Estimated by a model fitted to DFT

La2O3, interstitial Ta atom, q = +3, hexagonal
functional: ML-HSE06
migration enthalpy: 1.78 eV

3C-SiC, Bi_int^0
functional: surrogate r2SCAN
migration barrier: 2.02 eV

AlAs (F-43m), +1 state of the interstitial F atom, zinc-blende
functional: ML-estimated r2SCAN
migration barrier: 1.55 eV

zinc-blende CdTe, Si on Cd moving with a neighbouring V_Cd in charge state -2
functional: ML-predicted r2SCAN
kinetic barrier to long-range diffusion: 1.65 eV

BeO (P63mc), P_int [+5], wurtzite
functional: estimated r2SCAN
migration barrier: 3.63 eV

Si, vacancy-assisted Ga on Si sites (with V_Si) in charge state -2, diamond-cubic
functional: ML-HSE06
activation energy for migration: 1.31 eV

rutile GeO2, In interstitial with charge +1
functional: surrogate r2SCAN
rate-limiting migration barrier: 0.74 eV

Al2O3 (R-3c), iron hopping via vacancies, corundum, on Al's site, paired with a vacancy of Al, charge -2
functional: surrogate r2SCAN
migration energy: 2.49 eV

GaN, diffusing Ru interstitials, q = +4, wurtzite
functional: ML-HSE06
hopping barrier for long-range diffusion: 2.27 eV